Estimated by a model fitted to DFT

| formula | space group | case | functional | result |
|---|---|---|---|---|
| ZrSiO4 | I41/amd | Ca_Zr-Nb_Zr complex | estimated HSE06 | binding energy at E_F = mid-gap 0.75 eV |
| corundum (Al2O3) | - | Cl on the O sublattice adjacent to As on the O sublattice | estimated HSE06 | pair binding energy at total charge +3 -0.04 eV |
| β-Ga2O3 | C2/m | one C atom in an interstitial position paired with F occupying one O site at nearest-neighbour distance | ML-estimated HSE06 | binding energy with the Fermi level at the host's own trapped hole's level -0.73 eV |
| C | Fd3̄m | interstitial vanadium next to a substitutional Nb dopant | estimated HSE06 | binding energy E_b (Fermi energy at the valence band edge, positive if bound) -0.61 eV |
| 4H-SiC | - | Ga at a site normally held by C immediately neighbouring O on the C sublattice | ML-predicted HSE06 | stabilization energy of the pair in Ga_C(-1) + O_C(+2) → Ga_C–O_C(+1) 1.47 eV |
| GaN | - | +1 state of Mn_Ga bound to a nearest-neighbour Ga vacancy, wurtzite | surrogate r2SCAN | migration energy 2.77 eV |
| cuprite Cu2O | - | La_i, q = +3 | surrogate HSE06 | migration energy 0.87 eV |
| silicon | - | -2 state of substitutional B on the Si sublattice diffusing with a Si vacancy | ML-estimated r2SCAN | kinetic barrier to long-range diffusion 2.19 eV |